Rough figures, taken from calculations and perturbed at random

Within approximate r2SCAN, interstitial Ni diffusion in SiC [F-43m] (3C, charge 0) is found to have a migration barrier (in all three dimensions) of 2.47 eV.